Estimates from a network trained on simulations for materials that may not exist (not calculations).

Within ML-r2SCAN meta-GGA, MgYCo4 (F-43m) is found to have a predicted band gap of 0.00 eV. the InxGa1−xSb (x = 0.3125)/HgxCd1−xS (x = 0.25) heterojunction (substrate: In0.625Al0.375Sb(001)) was studied in ML-HSE06 with spin–orbit coupling (remark: this method failed a lab check), where its conduction band offset of Hg0.25Cd0.75S with respect to In0.3125Ga0.6875Sb equals -0.47 eV.